Neural-network predictions (not calculations)

Crystal, Space group, Theory, Result
In₀.₁₈₇₅Al₀.₆₂₅Ga₀.₁₈₇₅P–Si₁₋ₓGeₓ (x = 0.0625) heterointerface (substrate: Si₀.₈₁₂₅Ge₀.₁₈₇₅(110)), -, ML-HSE06 + spin-orbit coupling, estimated band gap Eg of the first layer 1.9 eV
Zr₃ScTa₂Al₆, P2₁2₁2₁, ML-r²SCAN, avg. Im ε_inter for λ from 800 to 2500 nm 39
Zr3FeAs3HAu, Pm, ML-r²SCAN, Poisson's ratio 0.29
V2WMn3, P4/mmm, ML-r²SCAN, avg. Im ε_inter for λ from 800 to 2500 nm 34
Ni₂MnIn, Fm3̄m, ML-r²SCAN, E_coh per atom 4.0 eV/atom
Cu3Au4Ga2, C2/m, ML-r²SCAN, square root of the mean-square Fermi velocity 11 ×10⁵ m/s
F₈Co₂In, C2/m, ML-r²SCAN, K/μ 2.7
"Fm-3m KF(100) on Fd-3m La2Zr2O7(110), fit 2", -, ML-r2SCAN+rVV10, interface dipole -1.2 eV